Machine-learning estimates, not calculations

wurtzite AlN, P_N-Sc_Al complex | ML-HSE06 | pair binding energy for a Fermi level at the conduction band's bottom -0.1 eV
NiSi, W on Ni moving with a neighbouring V_Ni, orthorhombic | estimated r2SCAN | migration energy 2.5 eV
zinc-blende AlAs, Lu_int with charge +3 | estimated r2SCAN | energy barrier for diffusion (excluding formation) 1.69 eV
bixbyite Y2O3, one F atom in an interstitial position and the P-on-Y substitution on neighbouring sites | ML-estimated HSE06 | binding energy (positive if they attract) (P_Y(0) + F_i(-1) → P_Y–F_i(-1)) 0.53 eV
α-quartz SiO2 [P3221], Na-on-Si substitution adjacent to an interstitial K atom | ML-predicted HSE06 (remark: shallow levels aren't counted) | position of the -1/-2 level above the VBM 3.81 eV
4H-SiC, C_Si-Cu_i complex | ML-estimated HSE06 | binding energy with the Fermi level at mid-gap 0.79 eV
wurtzite GaN [P63mc], Ni interstitial and Mg substituting for Ga on neighbouring sites | surrogate HSE06 | fixed-charge binding energy for Mg_Ga(-1) + Ni_i(+1) → Mg_Ga–Ni_i(0) 0.89 eV
polar orthorhombic HfO2, complex of one Co atom in an interstitial position and a single H interstitial at nearest-neighbour separation | ML-estimated HSE06 | binding energy associated with Co_i(+3) + H_i(+1) → Co_i–H_i(+4) -0.36 eV
crystalline InGaZnO4, with Ga and Zn ordered in rows, tungsten at an indium site beside substitutional germanium on the indium sublattice | ML-estimated HSE06 (remark: shallow levels aren't counted) | (+4/+3) level measured from the valence band maximum 1.86 eV
c-Si, one Bi atom in place of a host Si atom with an interstitial Cl atom as its nearest neighbour | ML-estimated HSE06 | pair binding energy (Bi_Si(+1) + Cl_i(+1) → Bi_Si–Cl_i(+2)) -0.37 eV
La2O3 [P-3m1], interstitial Te diffusion, hexagonal, charge 0 | surrogate HSE06 | migration barrier 0.73 eV
2H-MoS2, C on S's site next to Si on Mo's site | ML-predicted HSE06 | binding energy (positive if they attract) (Fermi level at the conduction band's bottom) -0.18 eV
InP [F-43m], interstitial S atoms in the -2 charge state, zinc-blende | ML-estimated HSE06 | long-range migration barrier 1.14 eV
diamond-cubic Ge, N_Ge-F_i complex | ML-HSE06 | binding energy (positive if they attract) (between neutral defects) 1.43 eV
bulk 2H-WS2, H interstitial paired with interstitial N at nearest-neighbour distance | ML-HSE06 | binding energy for all-neutral constituents 2.69 eV
α-Al2O3, Na replacing an Al atom beside Mg substituting for Al | estimated HSE06 (remark: shallow levels aren't counted) | -2/-3 level, VBM-referenced 2.37 eV
anatase TiO2, Nb on Ti's site next to interstitial C | ML-predicted HSE06 | binding energy associated with Nb_Ti(+1) + C_i(+4) → Nb_Ti–C_i(+5) -0.25 eV
CdTe, +3 state of F on Te moving with a neighbouring V_Te, zinc-blende | ML-r2SCAN | energy barrier for diffusion (excluding formation) 1.1 eV
sinoite (Si2N2O), complex of P at an O site and Ti at a Si site | ML-HSE06 (remark: shallow levels aren't counted) | (-2/-3) level measured from the valence band maximum 6.27 eV
In0.5Ga0.5As, with In and Ga in alternate (001) planes (the real alloy is mostly random), Al-on-In substitution directly beside one Ga atom in an interstitial position | surrogate HSE06 (remark: shallow levels aren't counted) | transition level above valence band (+3/+1) 0.18 eV
rock-salt MgO, Ba on Mg's site next to C on O's site | ML-HSE06 (remark: shallow levels aren't counted) | transition level above valence band (+2/+1) 2.55 eV
zinc-blende GaAs, Mo atom occupying a Ga site beside Cu on the Ga site | estimated HSE06 | binding energy (positive if they attract) (Fermi level at the valence band's top) 0.58 eV
monoclinic ZrO2 [P21/c], Be on Zr's site next to interstitial K | ML-estimated HSE06 | binding energy (positive if they attract) (Be_Zr(-2) + K_i(+1) → Be_Zr–K_i(-1)) 1.54 eV
bixbyite Sc2O3, nearest-neighbour pair of a single W atom replacing Sc and Mg substituting for Sc | ML-predicted HSE06 (remark: shallow levels aren't counted) | +1/0 transition level relative to the CBM (downward) 2.34 eV
LiTaO3, interstitial Mn atoms with charge +2, rhombohedral | surrogate HSE06 | hopping barrier for long-range diffusion 1.53 eV
CaF2 [Fm-3m], substitutional Ta on the Ca sublattice diffusing with a Ca vacancy in charge state -1, fluorite-type | estimated r2SCAN | rate-limiting migration barrier 2.8 eV
beta-Si3N4 [P63/m], Y_Si-O_i complex | surrogate HSE06 | complex binding energy with E_F at the valence band's top 1.32 eV
monoclinic Ga2O3, Zr on Ga's site next to interstitial Cl | surrogate HSE06 (remark: shallow levels aren't counted) | +1/0 ionization level above the VBM 2.97 eV
B4 ZnO, one Sb atom in place of a host Zn atom with the P_O substitutional defect as its nearest neighbour | ML-estimated HSE06 (remark: shallow levels aren't counted) | (+2/+1) level measured from the valence band maximum 2.08 eV
Cu2O [Pn-3m], S on O's site next to interstitial Na | surrogate HSE06 | binding energy (positive if they attract) (Fermi level at the conduction band's bottom) 0.08 eV
zircon, ZrSiO4, Ge_Zr-W_Zr pair | ML-predicted HSE06 (remark: shallow levels aren't counted) | transition level for +2/+1 relative to the VBM 3.12 eV
tetragonal SrTiO3 [I4/mcm], Si on the O sublattice paired with substitutional O on the Ti site at nearest-neighbour distance | ML-HSE06 | association energy for O_Ti(0) + Si_O(+4) → O_Ti–Si_O(+4) 2.6 eV